- CuAu(101) on BN(0001) (layered boron nitride structure): ML-r2SCAN+rVV10 spacing 3.33 Å
- Y(0001) deposited on LaOBr(001): ML-r2SCAN+rVV10 spacing 2.48 Å
- Os(0001) deposited on ZnTiO3(0001): ML-r2SCAN+rVV10 spacing 2.13 Å
- CuZn(110) deposited on PbWO4(101): ML-r2SCAN+rVV10 spacing 2.38 Å
- Al(001) deposited on NiGe(011): ML-r2SCAN+rVV10 spacing 1.67 Å
- Re(0001) deposited on NiSi2(110): ML-r2SCAN+rVV10 spacing 2.03 Å
- Sn(100) deposited on N-terminated Ta2N(0001): ML-r2SCAN+rVV10 spacing 2.13 Å
- In(101) on Y2Si2O7(110) (thortveitite structure): ML-r2SCAN+rVV10 spacing 2.54 Å
- Au(111) on TiC(110) (rock salt structure): ML-r2SCAN+rVV10 spacing 2.05 Å
- NiAl(110) on PbWO4(101) (scheelite structure): ML-r2SCAN+rVV10 spacing 2.22 Å
- La(001) on CaO(001) (rock salt structure): ML-r2SCAN+rVV10 spacing 2.85 Å
- Pd(001) deposited on Li2CO3(001): ML-r2SCAN+rVV10 spacing 2.41 Å